Values estimated by a neural network for possibly hypothetical materials (not simulated directly)

When the YRh/Si(100) metal-semiconductor junction, with B segregated at the interface is calculated with ML-r²SCAN, the interfacial energy is -0.05 J m-2.
We ran ML-r²SCAN on the Lu<sub>3</sub>Si<sub>5</sub>/GaP(110) metal-semiconductor junction and found that its interfacial energy is 0.02 J m-2.
When the Hf<sub>5</sub>Sn<sub>3</sub>/Ge(100) metal-semiconductor junction is calculated with ML-r²SCAN, the interfacial energy is 0.16 J m-2.
When the Ti<sub>3</sub>SiC<sub>2</sub>/InAlP<sub>2</sub>(001) metal-semiconductor junction is calculated with ML-r²SCAN, the interfacial energy is -0.96 J m-2.